KTaO3/CaZr0.5Ti0.5O3 on LaAl0.5Y0.5O3(001) by an ML model of a dielectric-dependent hybrid + spin-orbit coupling (remark: this method failed a lab check) → conduction-band offset (second layer minus the first layer) 0.86 eV